formula; symmetry; method; result
Br5Cs2Sc; #123; ML-r2SCAN+rVV10 shifted to the HSE06 gap; n(589 nm) 1.81
C10H7BrFe2O2; #4; ML-r2SCAN+rVV10 shifted to the HSE06 gap; predicted absorption onset energy minus bandgap 0.028 eV